Estimates, from a fitted model

# ML-estimated Young's modulus [GPa]; ML-estimated formation enthalpy [eV/atom]; ML-estimated Debye temperature θ_D [kelvin]; ML-estimated highest zone-centre phonon frequency [cm⁻¹]
BaNi2Ga2: 67, -0.43, 228, 250
Al2.9285Ni2.0495Fe0.0088Mn0.0132 (P-3m1): 233, -0.58, 576, 380
Ta0.14V0.86C (Fm-3m): 469, -0.57, 845, 740
PrAgGe: 116, -0.68, 286, 200
Si$_{2}$Se: 62, -0.30, 315, 530
SrFe$_{2}$Si$_{2}$ (I4/mmm, #139): 141, -0.37, 382, 390
Hf$_{2}$V$_{2}$C$_{3}$N: 420, -1.0, 608, 750
Mn$_{0.23}$Hf$_{0.77}$B$_{2}$: 485, -0.9, 664, 880